Estimates, from a fitted model

AlIn$_3$N$_4$    ML-estimated high-frequency dielectric constant    6.4

TaBr$_{4.8}$Cl$_{0.2}$    ML-estimated high-frequency dielectric constant    4.62

Sr2VSe4    ML-estimated high-frequency dielectric constant    7.1